Surrogate-model predictions

compound, symmetry, case, functional, result
4H-SiC, -, vacancy on the silicon site beside zinc replacing a silicon atom, ML-estimated HSE06, binding energy of the pair in charge state +1 0.96 eV
HfZrO4, Pc, "Al occupying one Zr site in the first coordination shell of Na at an interstitial site, an ordered alloy", estimated HSE06, neutral complex dissociation energy 5.18 eV
α-quartz SiO2, P3221, Ca on Si's site next to Zn on Si's site, ML-estimated HSE06, binding energy associated with Ca_Si(0) + Zn_Si(-1) → Ca_Si–Zn_Si(-1) 2.12 eV
2H-MoS2, P63/mmc, Al on Mo's site next to Y on Mo's site, surrogate HSE06, binding energy with pair and constituents neutral 0.45 eV
α-Al2O3, -, nearest-neighbour pair of Na on the Al sublattice and a single F interstitial, ML-HSE06, neutral-state association energy 1.51 eV
h-BN, P63/mmc, Y at a B site next to a Fe interstitial, estimated HSE06, "energy lowering upon pairing, Y_B(-1) + Fe_i(-1) → Y_B–Fe_i(-2) 1.5 eV"
β-Si3N4, P63/m, C in place of one Si atom next to a Ta_Si substitution, ML-HSE06, association energy for C_Si(-1) + Ta_Si(0) → C_Si–Ta_Si(-1) 2.35 eV
diamond-cubic Ge, Fd-3m, Mg_Ge-O_i complex, estimated HSE06, E_B (neutral) 0.51 eV
monoclinic ZrO2, -, one F atom in place of a host O atom in the first coordination shell of an extra N atom between lattice sites, estimated HSE06, binding energy (positive if they attract) (Fermi level at the host's own trapped hole's level) -0.25 eV
HfO2, Pca21, Mo_Hf substitution paired with a Co interstitial, ML-predicted HSE06, binding energy of the neutral pair 0.65 eV
wurtzite GaN, P63mc, Ba on Ga's site next to F on N's site, estimated HSE06, binding energy of the neutral pair 3.36 eV
C, Fd-3m, complex of O in place of one C atom and a Na interstitial, ML-HSE06, stabilization energy of the pair in O_C(0) + Na_i(+1) → O_C–Na_i(+1) 1.48 eV
rutile SnO2, -, C at a Sn site beside C in place of one O atom, surrogate HSE06, pair binding energy at total charge +4 3.88 eV
InGaZnO4, P2/m, "Y atom occupying a Zn site next to an extra, interstitial In atom, an ordered alloy", ML-HSE06, binding energy associated with Y_Zn(+1) + In_i(+1) → Y_Zn–In_i(+2) -0.22 eV
diamond cubic Si, -, Pd_Si-Pt_Si pair, estimated HSE06, energy gain upon Pd_Si(+1) + Pt_Si(+1) → Pd_Si–Pt_Si(+2) 0.8 eV
wurtzite ZnO, -, complex of substitutional F on the O sublattice and a F_i interstitial, estimated HSE06, neutral binding energy 3.03 eV
bixbyite In2O3, -, complex of C in place of one O atom and a vacant In site, ML-estimated HSE06, complex binding energy for total charge +2 6.47 eV
β-Ga2O3, -, Al on Ga's site next to Fe on Ga's site, ML-HSE06, binding energy (attraction positive) for Al_Ga(0) + Fe_Ga(0) → Al_Ga–Fe_Ga(0) 0 eV
w-AlN, -, nearest-neighbor pair of Fe substituting for Al and As at a N site, ML-estimated HSE06, charge-neutral pair binding energy 0.54 eV
cubic ZnS, -, Zr at a Zn site beside Na on the Zn site, ML-estimated HSE06, neutral binding energy 2.83 eV
ZB GaAs, -, complex of Si at a Ga site and a Ni_i interstitial, ML-predicted HSE06, "binding energy, neutral complex from neutral partners 0.1 eV"
hexagonal La2O3, -, nearest-neighbour configuration of the Na_i defect and an interstitial O atom, estimated HSE06, binding energy in the neutral charge state 2.56 eV
fluorite CaF2, -, "extra, interstitial F atom beside a Cu atom at an interstitial site", surrogate HSE06, fixed-charge binding energy for Cu_i(+2) + F_i(0) → Cu_i–F_i(+2) 0.9 eV
"hafnon, HfSiO4", -, complex of Mg occupying one Hf site and N substituting for O at nearest-neighbour separation, ML-HSE06, energy gain upon Mg_Hf(-2) + N_O(+2) → Mg_Hf–N_O(0) 2.45 eV
zinc-blende SiGe, -, "complex of Re substituting for Ge and the C-on-Ge substitution at nearest-neighbour separation, an ordered alloy", surrogate HSE06, binding energy for all-neutral constituents 0.18 eV
rutile GeO2, -, In_Ge-K_Ge complex, ML-HSE06, binding energy with the Fermi level at the valence band's top 0.72 eV
cuprite Cu2O, -, nearest-neighbour pair of La on the Cu sublattice and one H atom in an interstitial position, estimated HSE06, binding energy for all-neutral constituents 0.81 eV
ZB InP, -, single Li atom replacing In adjacent to an interstitial H atom, ML-estimated HSE06, binding energy of the neutral pair 2.33 eV
cubic Sc2O3, Ia-3, nearest-neighbor pair of the Sc vacancy and a Sc vacancy, ML-HSE06, "energy lowering upon pairing, v_Sc(-2) + v_Sc(0) → v_Sc–v_Sc(-2) 1.79 eV"